Surrogate-model predictions for known or invented materials

1. Ru$_{2}$P in contact with CdSe(0001): ML-r²SCAN γ$_{int}$ 0.96 J m⁻²
2. Ag$_{15}$Cd$_{8}$NaS$_{32}$Si$_{8}$ (#1), neutral Si-site vacancy, Si-rich: ML-r²SCAN ΔE$_{f}$ 4.23 eV
3. In0.3125Ga0.6875As/In0.375Al0.625As0.75P0.25 on InAs(001): ML-HSE06 + SOC (remark: this method failed a lab check) valence band offset of In$_{0.3125}$Ga$_{0.6875}$As with respect to In$_{0.375}$Al$_{0.625}$As$_{0.75}$P$_{0.25}$ 0.38 eV
4. Pt$_{3}$Sn(111)/BaWO$_{4}$(101): ML-r2SCAN+rVV10 with HSE06 band edges n-type barrier height 3.13 eV
5. C$_{30}$H$_{30}$Gd$_{2}$N$_{2}$O$_{16}$ (#2): ML-r2SCAN+rVV10 hole effective mass m$_{p}$* 16.2 m_0
6. Sn$_{21}$Se$_{35}$S$_{44}$ glass: ML-r2SCAN+rVV10 (remark: a learned potential made the glass) ΔE$_{f}$ -0.14 eV atom⁻¹
7. BaZnSnSe4 (Ama2), Sn vacancy: ML-r2SCAN+rVV10 with HSE06 band edges (remark: further charges may be stable) (0/−) acceptor level above the valence band 1.75 eV
8. KTa0.75Nb0.25O3/NaNbO3 on K0.5Na0.5NbO3(001): an ML model of a dielectric-dependent hybrid + SOC (remark: this method failed a lab check) valence band offset of KTa$_{0.75}$Nb$_{0.25}$O$_{3}$ with respect to NaNbO$_{3}$ -0.12 eV
9. tetragonal SnO$_{2}$(101) on a rhombohedral Bi$_{2}$Te$_{2}$S(0001) substrate, fit 2: ML-r2SCAN+rVV10 with HSE06 band edges valence band offset of SnO$_{2}$ with respect to Bi$_{2}$Te$_{2}$S -2.50 eV
10. Ba$_{5}$Ca$_{2}$Ge$_{3}$Zn$_{3}$ (#160): ML-r2SCAN+rVV10 predicted band gap 0.00 eV
11. CePdSe$_{2}$ (#14), (11$\bar{1}$) slab: ML-r²SCAN surface formation energy 0.54 J m⁻²
12. (La$_{2}$O$_{3}$)$_{0.333}$(BaO)$_{0.333}$(HfO$_{2}$)$_{0.253}$(ZrO$_{2}$)$_{0.08}$ glass: ML-r2SCAN+rVV10 (remark: a learned potential made the glass) mass density (ρ) 6.42 g/cc
13. As$_{44}$Te$_{25}$Se$_{31}$ glass: ML-r2SCAN+D3 (remark: a learned potential made the glass) formation energy E$_{f}$ 0.05 eV atom⁻¹
14. Sn(100)/ML WSSe (Se side down) junction: ML-r2SCAN+rVV10 work of separation without relaxation 0.39 J m⁻²
15. CoFe2F8 (Cmmm), (100) surface: ML-r2SCAN+U ionization potential 7.64 eV
16. CsH2SeI (Pmma): ML-r2SCAN+rVV10 hole effective mass m$_{p}$* 1.35 m_0